Estimates for ideal, clean interfaces

compound  functional  remark  work of separation [J/m²]
YPd3(100)/AgLaOS(102) stack  surrogate r²SCAN+rVV10  this method failed a lab check: work of separation  1.83
YPt2(111)/cobalt distannide (110) stack  surrogate r²SCAN+rVV10  -  2.78
ScPd3(110)/Ta2Se3(10-1) stack  surrogate r²SCAN+rVV10  -  1.53
Hf3AlN(001)/germanium(110) stack  surrogate r²SCAN+rVV10  this method failed a lab check: work of separation  2.7
P4/mbm YB4(100) on P6/mmm ThNi2(10-11)  surrogate r²SCAN+rVV10  -  2.67
SrPd5(0001)/CoSn(20-21) stack  surrogate r²SCAN+rVV10  -  3.27
Fe3Al2Si4(001)/copper antimony disulfide (001) stack  surrogate r²SCAN+rVV10  this method failed a lab check: work of separation  1.92
ceria(111)/strontium telluride (100) stack  surrogate r²SCAN+rVV10  -  0.72